Estimates, from a fitted model

# ML-estimated volume per atom of CsNd2Mn5 intermetallic: 26.0 Å³
# ML-estimated enthalpy of formation of potassium rubidium lanthanum chloride (KRb2LaCl6): -2.44 eV per atom
# ML-estimated fusion temperature of La3Cu5Pt3Au2 intermetallic: 1369 K
# ML-estimated bulk modulus of LiBBr4: 10 gigapascals
# ML-estimated band gap of terbium aluminum yttrium sulfide (Tb4AlYS9): 2.54 electron-volts
# ML-estimated enthalpy of formation of AuS: -0.06 eV per atom
# ML-estimated Debye temperature θ_D of gallium telluride (Ga2Te) [P6_222, no. 180]: 181 kelvin
# ML-estimated highest phonon frequency of terbium lead oxide (Tb2Pb2O7): 675 cm-1
# ML-estimated linear thermal expansion coefficient of SrGa2GeSe6: 10 ppm/°C
# ML-estimated band gap of zinc cadmium phosphide (Zn0.43Cd2.57P2): 1.08 electron-volts
# ML-estimated band gap of aluminum iron oxide (Al2Fe2O5) (P-1, no. 2): 3.25 electron-volts
# ML-estimated enthalpy of formation of dysprosium iron platinum oxide (DyFe2PtO5): -1.92 eV per atom